Approximate values from a learned model for known or invented materials (not calculations).

Q: What does ML-r²SCAN give for La₁₆Nb₁₅.₇Hf₁.₇O₆₆.₆ glass (remark: a learned potential made the glass)?
A: The εs is 22.5.

Task: estimate the ML-r2SCAN+U result for the (010) surface of GdCuO3 (Cmc21).
Answer: ionization potential 6.31 eV

Q: What does ML-r²SCAN give for BiGa₂ScY₄O₁₂ (No. 43)?
A: The clamped-ion dielectric permittivity ε(∞) is 4.47.

Q: What does ML-r²SCAN give for CuSbSe₂ (No. 15)?
A: The electronic part of the relative permittivity at the r²SCAN level is 15.6.